Machine-learning estimates:

Li₅TaO₅ in C2/m by ML-DFT (r2SCAN) => gap slope with pressure 5 meV/GPa